Nd2RhSi3 (P6/mmm) by ML-r²SCAN -> phonon-limited resistivity at 300 K 42 μΩ cm